Compound & Space group & System & Method & IP [eV] \\
\hline
Cs2SbGe & P-62c & (0001) surface & ML-DFT (r2SCAN) & 1.63 \\
Ga2TeSeS & Cc & (110) surface & ML-r²SCAN+rVV10 & 5.89 \\
Mn2SAt2 & Ibam & (1 0 0) surface plane & ML-r²SCAN+rVV10 & 5.75 \\
SrCoMo2O6 & C2/c & (0 0 1) surface plane & ML-DFT (r2SCAN) & 3.44 \\